Properties predicted by machine learning for possibly hypothetical materials

We ran ML-r2SCAN+rVV10 with HSE06 band edges on Cu$_{i}$ in P-Cu$_2$WS$_4$ (defect formation energy minimized over growth conditions) (remark: further charges may be stable) and found that its E$_{form}$ (E$_F$ at midgap) is 0.8 eV.
When F$_{S}$ in SnS$_2$ [P6$_3$mc, hexagonal] (defect formation energy minimized over growth conditions) is calculated with ML-r2SCAN+rVV10 with HSE06 band edges (remark: further charges may be stable), the E$_{form}$ (E$_F$ at midgap) is 0.1 eV.
We ran ML-r2SCAN with HSE06 band edges on Ge$_{Sn}$ in orthorhombic Ca$_2$Sn (defect formation energy minimized over growth conditions) (remark: further charges may be stable) and found that its E$_{form}$ (E$_F$ at midgap) is 0.0 eV.
When Hf on O's site in AlWO4 [C2/m] (in the growth that favours it most) is calculated with ML-r2SCAN with HSE06 band edges (remark: further charges may be stable), the E$_{form}$ (E$_F$ at midgap) is 4.8 eV.
When interstitial H in TaON [P21/c] is calculated with an ML model of the study of a defect (r2SCAN, against HSE06's band edges) (remark: further charges may be stable), the defect formation energy at mid-gap under the most favorable growth conditions is 0.7 eV.
We ran ML-r2SCAN with HSE06 band edges on Cl$_{O}$ in Ba$_2$Mg(BO$_3$)$_2$ [R$\bar{3}$m, rhombohedral] (defect formation energy minimized over growth conditions) (remark: further charges may be stable) and found that its E$_{form}$ (E$_F$ at midgap) is 3.1 eV.
When interstitial Po in PoBr2 [Pbca] (in the growth that favours it most) is calculated with ML-r2SCAN+rVV10 with HSE06 band edges (remark: further charges may be stable), the E$_{form}$ (E$_F$ at midgap) is 1.0 eV.
We ran an ML model of the study of a defect (r2SCAN, against HSE06's band edges) on interstitial H in Sc2Si2O7 [Fd-3m] (remark: further charges may be stable) and found that its defect formation energy at mid-gap under the most favorable growth conditions is 1.8 eV.